Estimates for ideal, clean interfaces

Compound	Theory	Separation work [J/m2]
Fd-3m CoAl2O4(100) on F-43m AlAs(100)	estimated r²SCAN+rVV10	2.92
Fm$\bar{3}$m ScSe(100) on an I4/m Zr$_5$Te$_4$(110) substrate	estimated r²SCAN+rVV10	0.88